Estimates for ideal, clean interfaces

{"formula": "P-6m2 GaSe(0001) on I41/a AgTcO4(112)", "xc": "ML-predicted r2SCAN+rVV10", "interfacial work of separation [J m-2]": 0.3}
{"formula": "Pm-3m ScAl3(110) on Pm-3m YPd3(111)", "xc": "ML-predicted r2SCAN+rVV10", "interfacial work of separation [J m-2]": 2.9}